These calculated values have been blurred a little, so none is exact

{"formula": "β-Si3N4", "case": "N vacancy", "xc": "approximate HSE06", "thermodynamic +1/0 level above the valence band [eV]": 2.93}